Estimates, from a fitted model

# ML-estimated melting point [K]; ML-estimated rigidity modulus [GPa]; ML-estimated formation energy [eV atom⁻¹]
dysprosium tin antimonide (Dy2Sn0.2Sb0.8) = 2005 35 -0.93
Ca1.98Li0.02Pb intermetallic = 1418 18 -0.65
zirconium vanadium silicide (ZrV2Si) = 2111 80 -0.59
TaGe1.44B0.48 = 1791 110 -0.37
Ag2SnAs2S6 = 760 15 -0.27
dysprosium monoselenide = 2468 36 -2.08
calcium silver iodide (CaAgI3) = 793 8 -1.24
Bi3SeCl13 = 506 7.2 -0.80
Cr2PBr3Cl6 = 523 8 -1.05
TmBeIn = 1553 54 -0.39
barium aluminum hydride (Ba3Al5H21) = 797 23 -0.30
HfPt2 intermetallic = 2415 72 -1.07
Yb2Pt intermetallic = 1479 22 -0.89
PdCl4 = 386 7.8 -0.41
Pr3Sc3Al6Ga2 = 1448 45 -0.60
H9Ge3N = 319 7.0 0.02
potassium europium bromide (K3EuBr6) = 905 6.8 -2.03
Sr3Ho6Tl4Ge4Se22 = 1222 20 -1.30
BePt2 intermetallic = 1787 80 -0.49
niobium oxide (NbO4) = 713 23 -1.84
Ti3Si3SnP7Au9 = 1140 34 -0.34
vanadium digermanide = 1442 110 -0.17
TmMg2 intermetallic = 1163 26 -0.10
cadmium fluoride (CdF3) = 770 17 -1.91
PtIn = 1519 49 -0.55
La0.998Ce0.002 = 1197 14 -0.02
Li2Si3SnSe9 = 947 14 -0.73
potassium iron oxide (K2Fe2O3) = 1261 22 -1.62
tin ditelluride = 842 14 -0.21
InC3F9 = 321 5.4 -1.82
GdAl intermetallic = 1540 39 -0.48
iron tin selenide (FeSnSe3) = 1036 17 -0.42